# Surrogate-model predictions for real and hypothetical materials (not first-principles results)

We ran ML-r²SCAN+rVV10 on SrGa12As6Se10 (I-43m) and found that its predicted E_gap is 1.13 eV.

When the interface between Ag(111) and YB2(10−11) is calculated with ML-r²SCAN+rVV10 (remark: this method failed a lab check), the interfacial work of separation is 2.05 J/m^2.

When magnesium replacing germanium (Mg_Ge) in GeS2 (germanium disulphide) (I41/acd) is calculated with ML-hybrid DFT (HSE06) (remark: further charges may be stable), the ε(-/0) − E_v is 1.09 eV.

We ran ML-r²SCAN+rVV10 with HSE06 band edges on the cubic antiperovskite Ca3PN(110)/InSe(0001) [P-6m2] heterointerface and found that its E_v(Ca3PN) - E_v(InSe) is 1.15 eV.

When amorphous Sn0.64Zr0.21Si0.08In0.07Ox is calculated with ML-r²SCAN with HSE06's shift (remark: a learned potential made the glass; this method failed a lab check), the predicted Tauc bandgap E_g is 3.11 eV.

When ScRhPdAl (F-43m) is calculated with ML-DFT (r2SCAN), the predicted E_gap is 0.00 eV.

When amorphous Nb0.67Zr0.33Ox is calculated with ML-DFT (r2SCAN) (remark: a learned potential made the glass), the static k value is 23.1.

We ran ML-DFT (r2SCAN) on the Nb2AlC/GaN(000-1) interface and found that its interfacial energy γ is -0.85 J/m^2.